Ba2AuSe [Cmcm]
functional: ML-r²SCAN+rVV10
daylight transmittance of a 10 nm film: 73.2 %

Ag$_8$Sn [I4/mmm, no. 139]
functional: ML-r²SCAN
daylight transmittance of a 10 nm film: 39.1 %

Pt$_3$Sn$_2$ [Cmcm, no. 63]
functional: ML-r²SCAN
daylight transmittance of a 10 nm film: 28.3 %

Al$_3$RhTaTi [Cm, no. 8]
functional: ML-r²SCAN
daylight transmittance of a 10 nm film: 21.4 %

Ba$_2$Pd$_3$Sb$_4$Sn [P$\bar{4}$m2, no. 115]
functional: ML-r²SCAN+rVV10
daylight transmittance of a 10 nm film: 31.7 %

CaY5Zn6Ge5 [F222]
functional: ML-r²SCAN
daylight transmittance of a 10 nm film: 24.4 %

CGe$_3$Nd$_5$ [P6$_3$/mcm, no. 193]
functional: ML-r²SCAN
daylight transmittance of a 10 nm film: 30.1 %

Ca$_3$Ge$_2$Si$_4$ [C2/m, no. 12]
functional: ML-r²SCAN
daylight transmittance of a 10 nm film: 31.1 %

BePd$_4$Pt$_4$ [I4/mmm, no. 139]
functional: ML-r²SCAN
daylight transmittance of a 10 nm film: 21.5 %

Ag$_8$Pd$_3$ [I422, no. 97]
functional: ML-r²SCAN
daylight transmittance of a 10 nm film: 37.2 %

B$_2$CoMoW [Imm2, no. 44]
functional: ML-r²SCAN
daylight transmittance of a 10 nm film: 17.5 %

Ag$_2$RuTi$_3$ [P4/mmm, no. 123]
functional: ML-r²SCAN
daylight transmittance of a 10 nm film: 26.2 %

GaHf$_3$Pt$_8$Sc$_4$ [R3m, no. 160]
functional: ML-r²SCAN
daylight transmittance of a 10 nm film: 37.9 %

Co5Si [Amm2]
functional: ML-r²SCAN
daylight transmittance of a 10 nm film: 18.5 %

Ba$_4$Pd$_2$Pt$_3$Zn$_3$ [I4/mmm, no. 139]
functional: ML-r²SCAN
daylight transmittance of a 10 nm film: 37.4 %

HfMgAgAu [I-4m2]
functional: ML-r²SCAN
daylight transmittance of a 10 nm film: 37.7 %